Estimates, from a fitted model

Columns: ML-estimated band gap [eV]; ML-estimated volume per atom [Å³ per atom]; ML-estimated melting point [K]; ML-estimated highest Γ-point phonon frequency [cm⁻¹]
Zr0.99Hf0.01S2 (P-3m1, No. 164) = 1.80 23 1700 334
PSBr = 2.75 26 430 536
LiGaSnSe4 = 2.20 26 1000 338
SmS3 = 2.03 21 1400 456
Li0.8Cu0.2InSe2 = 1.79 25 1100 340
Ga0.68In0.32As0.2P0.8 = 1.98 22 1300 369
K4Ga2O5 = 4.21 16.9 1300 672
ZnS0.97O0.03 (F-43m, No. 216) = 3.46 19.5 1800 344
K4PbI6 = 3.23 43 770 127
KTb2LiSe4 = 2.71 26 1600 235
MnSb6I4O8 = 2.25 23 860 609
YBS3 = 2.90 19.4 1400 863
ZnWN2 = 1.29 10.1 2000 784
Cs2.94K0.06TbI6 = 3.83 51 980 144
Ba0.4Sr0.3Ca0.3MoS0.2O3.8 = 3.44 15.4 1500 916
Eu0.8H2Ni0.2 = 1.49 12.3 1100 1426
K2ZnO2 = 3.73 17.8 1100 569
In0.89Ga0.11As (F-43m) = 0.49 27 1100 238
BaHf(GeO3)3 = 5.16 15.1 1800 925
HfS1.8Se0.2 (P-3m1, No. 164) = 1.69 23 1700 333
RhHSO5 = 2.75 10.8 930 2266
Li2SrSnSe4 = 2.25 25 1200 339
Ca4V4IrO16 = 2.06 13.4 1700 933
BiFe0.55Mn0.45VO5 = 1.55 13.5 1300 886
Cu3AsSe3O = 0.78 19.3 860 492
FeZn2O3 (Pmmn, No. 59) = 2.42 10.6 1600 529
In2Pd2Se4S3 = 1.15 22 990 339
Zn4Se3O = 2.29 19.7 1600 411
CaZn0.95Cu0.05C2O6 = 4.21 10.6 1200 1478
Li0.1Zn0.9Ga1.56Ge0.44N3 = 3.01 11.5 1900 773
CsCeO2 = 3.04 21 1900 402
Al0.85In0.15Cl3 = 5.82 26 440 494